Machine-learning estimates, not calculations

Q: What does ML-predicted HSE06 give for a defect pair of a Cd-for-Ga substitution and a S-for-O substitution in beta-Ga₂O₃ [C2/m]?
A: The binding energy Eb (positive if bound) for Cd_Ga• + S_O•••• ⇌ (Cd_Ga–S_O)••••• is 3.18 eV.

Q: What does ML-HSE06 give for a defect pair of the O vacancy and a N interstitial in m-HfO₂ (remark: shallow levels aren't counted)?
A: The (5+/4+) level's depth below the conduction band minimum is 5.05 eV.

Task: estimate the ML-estimated HSE06 result for a defect pair of a Se-for-S substitution and the S vacancy in tungstenite (WS₂) [P6₃/mmc].
Answer: binding energy Eb (positive if bound) for Se_S× + V_S′ ⇌ (Se_S–V_S)′ 0.06 eV

Q: What does surrogate HSE06 give for In on Al's site next to Sn on Al's site in alpha-Al2O3 [R-3c] (remark: shallow levels aren't counted)?
A: The (1−/3−) level relative to the valence band maximum is 7.82 eV.

Task: estimate the ML-HSE06 result for a defect pair of a Ga-for-O substitution and a Hf-for-Si substitution in α-quartz SiO₂.
Answer: binding energy Eb (positive if bound) for Ga_O′ + Hf_Si× ⇌ (Ga_O–Hf_Si)′ 0.3 eV

Q: What does ML-estimated HSE06 give for Bi on Si's site next to interstitial Cu in diamond cubic Si [Fd-3m]?
A: The binding energy Eb (positive if bound) for Bi_Si× + Cuᵢ× ⇌ (Bi_Si–Cuᵢ)× is 0.31 eV.

Task: estimate the ML-r2SCAN result for migration of the Mo interstitial in ZrO₂ [P2₁/c] (monoclinic, +6 charge state).
Answer: migration barrier 2.2 eV

Task: estimate the surrogate HSE06 result for a defect pair of a Be-for-Zr substitution and a Fe interstitial in zircon-type ZrSiO₄.
Answer: binding energy Eb (positive if bound) for neutral pair from neutral constituents 7.54 eV

Task: estimate the ML-predicted HSE06 result for a defect pair of a Ti-for-Si substitution and a C self-interstitial in 4H-SiC [P6₃mc].
Answer: binding energy Eb (positive if bound) for Ti_Si× + Cᵢ•• ⇌ (Ti_Si–Cᵢ)•• 0.91 eV

Task: estimate the surrogate HSE06 result for Sb on Zn's site next to a vacancy of Zn in wurtzite ZnO [P63mc].
Answer: binding energy Eb (positive if bound) for Sb_Zn••• + V_Zn′ ⇌ (Sb_Zn–V_Zn)•• 2.18 eV

Task: estimate the ML-HSE06 result for a defect pair of a Mn-for-Ge substitution and the O vacancy in alpha-quartz GeO₂ [P3₁21] (remark: shallow levels aren't counted).
Answer: acceptor ionization energy (0/1−) 3.83 eV

Q: What does surrogate HSE06 give for S on O's site next to interstitial F in hexagonal La2O3 [P-3m1] (remark: shallow levels aren't counted)?
A: The (3+/1+) level relative to the valence band maximum is 1.67 eV.

Task: estimate the estimated HSE06 result for a defect pair of a Zr-for-Ga substitution and a Li interstitial in wurtzite GaN.
Answer: binding energy Eb (positive if bound) for Zr_Ga• + Liᵢ• ⇌ (Zr_Ga–Liᵢ)•• -0.37 eV

Q: What does ML-estimated HSE06 give for Si on O's site next to interstitial H in bixbyite In2O3 [Ia-3] (remark: shallow levels aren't counted)?
A: The (5+/3+) level relative to the valence band maximum is 1.35 eV.

Q: What does estimated HSE06 give for a defect pair of a Re-for-La substitution and a H interstitial in rhombohedral LaAlO₃ [R-3c]?
A: The binding energy Eb (positive if bound) for Re_La•••• + Hᵢ• ⇌ (Re_La–Hᵢ)••••• is 0.12 eV.

Q: What does estimated HSE06 give for Ag on Ga's site next to interstitial Li in zinc-blende GaP [F-43m] (remark: shallow levels aren't counted)?
A: The acceptor ionization energy (0/1−) is 0.42 eV.